# Properties predicted by machine learning for known or invented materials (not simulated directly)

Calculations on CaAg5Sn2 (Immm) with ML-r²SCAN yield a predicted E_gap of 0.00 eV. Calculations on LiTi2Ir3 (Ama2, #40) with ML-r²SCAN yield a predicted E_gap of 0.00 eV.